# Estimates from a network trained on simulations for real and hypothetical materials (not simulated directly)

We ran ML-r2SCAN on crystalline CrWN2 on amorphous ZrO2 (remark: a learned potential made the glass) and found that its work of separation with slabs frozen at the interface geometry is 2.7 J m-2.

We ran ML-r2SCAN on the largely disordered IrTi/a-HfSiO4 interface (remark: a learned potential made the glass) and found that its work of separation with slabs frozen at the interface geometry is 3.0 J m-2.

When the Pt3Bi/a-HfO2 interface is calculated with ML-r2SCAN (remark: a learned potential made the glass), the work of separation with slabs frozen at the interface geometry is 0.6 J m-2.

We ran ML-r2SCAN on the crystalline HfTiC2/a-Al2O3 interface (remark: a learned potential made the glass) and found that its work of separation with slabs frozen at the interface geometry is 1.5 J m-2.

We ran ML-r2SCAN on the crystalline BaTiC2/a-ZrO2 interface (remark: a learned potential made the glass) and found that its work of separation with slabs frozen at the interface geometry is 2.8 J m-2.

When crystalline Zr3MoC4 on amorphous ZrO2 with 4.5 O/nm² between them is calculated with ML-r2SCAN (remark: a learned potential made the glass), the work of separation with slabs frozen at the interface geometry is 3.9 J m-2.

We ran ML-r2SCAN on CaAu on amorphous HfO2 (remark: a learned potential made the glass) and found that its work of separation with slabs frozen at the interface geometry is 2.3 J m-2.

When the Re3Ru/a-HfSiO4 interface is calculated with ML-r2SCAN (remark: a learned potential made the glass), the work of separation with slabs frozen at the interface geometry is 1.3 J m-2.

We ran ML-r2SCAN on the crystalline Zr3TiN4/a-ZrO2 interface, with 7 O/nm² at the interface (remark: a learned potential made the glass) and found that its work of separation with slabs frozen at the interface geometry is 5.0 J m-2.

When the Be3W/a-Al2O3 interface, with 7 O/nm² at the interface is calculated with ML-r2SCAN (remark: a learned potential made the glass), the work of separation with slabs frozen at the interface geometry is 2.3 J m-2.

When the Au3Sr/a-HfO2 interface is calculated with ML-r2SCAN (remark: a learned potential made the glass), the work of separation with slabs frozen at the interface geometry is 1.7 J m-2.

When the crystalline Ta3TiN4/a-HfO2 interface is calculated with ML-r2SCAN (remark: a learned potential made the glass), the work of separation with slabs frozen at the interface geometry is 1.3 J m-2.

When Co3Ag on amorphous ZrO2 is calculated with ML-r2SCAN (remark: a learned potential made the glass), the work of separation with slabs frozen at the interface geometry is 0.8 J m-2.

We ran ML-r2SCAN on the largely disordered PtNb/a-SiO2 interface (remark: a learned potential made the glass) and found that its work of separation with slabs frozen at the interface geometry is 2.1 J m-2.

When the largely disordered AlHf/a-Al2O3 interface, with 4.5 O/nm² at the interface is calculated with ML-r2SCAN (remark: a learned potential made the glass), the work of separation with slabs frozen at the interface geometry is 2.6 J m-2.

When Ir3Sr on amorphous ZrO2 is calculated with ML-r2SCAN (remark: a learned potential made the glass), the work of separation with slabs frozen at the interface geometry is 2.3 J m-2.

We ran ML-r2SCAN on the crystalline TaV/a-Al2O3 interface (remark: a learned potential made the glass) and found that its work of separation with slabs frozen at the interface geometry is 3.6 J m-2.

We ran ML-r2SCAN on the crystalline WAlC2/a-ZrO2 interface (remark: a learned potential made the glass) and found that its work of separation with slabs frozen at the interface geometry is 2.1 J m-2.

We ran ML-r2SCAN on the crystalline Au3Fe/a-ZrO2 interface, with 2 O/nm² at the interface (remark: a learned potential made the glass) and found that its work of separation with slabs frozen at the interface geometry is 1.9 J m-2.

We ran ML-r2SCAN on the Mg3Ti/a-SiO2 interface (remark: a learned potential made the glass) and found that its work of separation with slabs frozen at the interface geometry is 1.2 J m-2.

When the crystalline W3HfN4/a-ZrO2 interface is calculated with ML-r2SCAN (remark: a learned potential made the glass), the work of separation with slabs frozen at the interface geometry is 1.5 J m-2.

When the Sc3Y/a-SiO2 interface is calculated with ML-r2SCAN (remark: a learned potential made the glass), the work of separation with slabs frozen at the interface geometry is 4.0 J m-2.

We ran ML-r2SCAN on the La3Y/a-SiO2 interface (remark: a learned potential made the glass) and found that its work of separation with slabs frozen at the interface geometry is 3.2 J m-2.

We ran ML-r2SCAN on the Pt3Cu/a-Al2O3 interface, with 2 O/nm² at the interface (remark: a learned potential made the glass) and found that its work of separation with slabs frozen at the interface geometry is 1.6 J m-2.